Estimates from a network trained on simulations (not calculations)

With ML-r²SCAN+rVV10 shifted to the HSE06 gap, we obtain for CaZn15S16 (P3m1, No. 156) a photovoltaic efficiency limit of a 0.5 μm film from direct optical transitions of 2 %.
Calculations on K2SnP2 (Ibam, No. 72) with ML-r²SCAN+rVV10 shifted to the HSE06 gap yield a photovoltaic efficiency limit of a 0.5 μm film from direct optical transitions of 12 %.
Calculations on Cs2PtI6 (P4/mnc, No. 128) with ML-r²SCAN shifted to the HSE06 gap + spin-orbit coupling yield a photovoltaic efficiency limit of a 0.5 μm film from direct optical transitions of 22 %.
Calculations on CsAm(SO4)2 (P21212) with ML-r²SCAN shifted to the HSE06 gap yield a photovoltaic efficiency limit of a 0.5 μm film from direct optical transitions of 0 %.